| Compound | Space group | Method | Electron effective mass [electron masses] |
|---|---|---|---|
| Se2 Sr1 | P6_3/mmc, hexagonal | ML-r²SCAN | 0.43 |
| C13H13N5O6 | P-1, triclinic | ML-r2SCAN+rVV10 | 8.9 |
| C12H12AgP3O3S | P-1, triclinic | ML-r2SCAN+rVV10 | 4.5 |
| Ag2 Au2 F20 H1 Xe1 | P-1, triclinic | ML-r2SCAN+rVV10 | 11.5 |
| Cd1 Mg4 O5 | I4/m, tetragonal | ML-r²SCAN | 0.34 |
| CsSr3Be3AlO8 | C2 | ML-r²SCAN | 0.48 |
| Sm(NO3)3·6H2O | P-1 | ML-r2SCAN+rVV10 | 17.1 |
| C10H12N2O5S | P2_1, monoclinic | ML-r2SCAN+rVV10 | 6.8 |
| Cd1 H8 N10 O6 | I-4, tetragonal | ML-r2SCAN+rVV10 | 6.6 |
| Ca1 Cl2 Cr1 F2 | Immm, orthorhombic | ML-r2SCAN+rVV10 | 3.3 |
| Cr1 O12 Y6 | R-3, rhombohedral | ML-r²SCAN | 7.9 |
| Br2 F7 Li1 | P-1, triclinic | ML-r²SCAN | 2.69 |